Machine-learning estimates, not calculations

- wurtzite GaN (P63mc), C on N's site next to Y on Ga's site: estimated HSE06 E<sub>b</sub> (isolated defects minus complex) for C<sub>N</sub><sup>+3</sup> + Y<sub>Ga</sub><sup>0</sup> + 2 h⁺ -> (C<sub>N</sub>-Y<sub>Ga</sub>)<sup>+5</sup> 0.85 eV